Estimates from a network trained on simulations for real and hypothetical materials.

Task: estimate the ML-HSE06 with spin–orbit coupling result for the GaSb/Al0.9375Ga0.0625As0.5625Sb0.4375 heterojunction, coherently strained to (001)-oriented In0.25Al0.75As (remark: this method failed a lab check).
Answer: electron barrier from the first layer into the second -0.08 eV

Task: estimate the ML-HSE06 with spin–orbit coupling result for the In0.625Ga0.375As/In0.1875Al0.0625Ga0.75As0.75Sb0.25 heterojunction, coherently strained to (001)-oriented GaSb (remark: this method failed a lab check).
Answer: electron barrier from the first layer into the second 0.25 eV

Q: What does ML-HSE06 with spin–orbit coupling give for the Al0.5625Ga0.4375Sb/In0.8125Ga0.1875As heterojunction, coherently strained to (001)-oriented GaSb (remark: this method failed a lab check)?
A: The electron barrier from the first layer into the second is -1.33 eV.

Q: What does ML-HSE06 with spin–orbit coupling give for the In0.125Al0.875As0.125Sb0.875/AlAs0.125Sb0.875 heterojunction, coherently strained to (001)-oriented In0.9375Ga0.0625As (remark: this method failed a lab check)?
A: The electron barrier from the first layer into the second is -0.01 eV.